| compound | symmetry | case | method | remark | result |
|---|---|---|---|---|---|
| SnNiTm | No. 62 | (201) facet | ML-r2SCAN | - | surface formation energy 1.4 J/m^2 |
| FeK₄Te₃ | No. 9 | (221̄) facet, from the bulk band edges | ML-HSE06 | - | valence band maximum below the vacuum level 3.7 eV |
| MoP(101̄0) [P6̄m2]/MgF₂(100) [P4₂/mnm] stack | - | - | ML-r2SCAN+rVV10 with HSE06 band edges | this method failed a lab check | n-type Schottky barrier height 3.7 eV |
| V₃Pt/6H-SiC(0001̄) Schottky contact | - | - | ML-r2SCAN with HSE06 band edges | this method failed a lab check | n-type Schottky barrier height 1.1 eV |
| CsAgN₂O₆ | No. 12 | - | ML-HSE06 | - | estimated bandgap 4.5 eV |
| La₄GeBiS₂ | No. 10 | - | ML-r2SCAN+rVV10 | - | unscreened plasma frequency 3.0 eV |
| SnPtRh₂ | No. 139 | (111) facet | ML-r2SCAN | - | E_vac − EF 4.7 eV |
| Ca3Cd3SbBr9 | Pm-3m | - | ML-r2SCAN+rVV10 | - | estimated bandgap 1.3 eV |